A fitted model's guesses (not simulated directly):

With ML-r2SCAN+rVV10, we obtain for cubic InAs (110) on rhombohedral Ba₃W₂O₉ (11-20) (remark: this method failed a lab check) a work of separation of 0.4 J/m². With ML-r2SCAN+rVV10, we obtain for rutile-type IrO₂ (110) on tetragonal NbRu (101) (remark: this method failed a lab check) a work of separation of 4.5 J/m².